These calculated values have been blurred a little, so none is exact

When La on Hf's site next to Sc on Hf's site in Hf0.5Zr0.5O2 in hafnia's polar orthorhombic form, with Hf and Zr in alternate (001) planes is calculated with approximate HSE06, the binding energy (attraction positive) for La_Hf(-1) + Sc_Hf(-1) → La_Hf–Sc_Hf(-2) is -0.38 eV.